Surrogate-model predictions

ML-hybrid DFT (HSE06) gives C on Be's site next to Si on O's site in wurtzite BeO (P63mc) (remark: shallow levels aren't counted) an ε(-4/-2) − E_v of 8.52 eV.

ML-estimated hybrid DFT (HSE06) predicts that Pt on the Si site next to Ge on the Si site in 3C-SiC (remark: shallow levels aren't counted) has an ε(-1/0) − E_v of 1.17 eV.

ML-hybrid DFT (HSE06) gives interstitial Li next to interstitial vanadium (V, which isn't a vacancy) in wurtzite GaN (P63mc) (remark: shallow levels aren't counted) an ε(+2/+3) − E_v of 1.59 eV.

surrogate hybrid DFT (HSE06) gives Sc on the Si site next to Ca on the Si site in Si₂N₂O (No. 36) (remark: shallow levels aren't counted) an ε(-1/0) − E_v of 1.4 eV.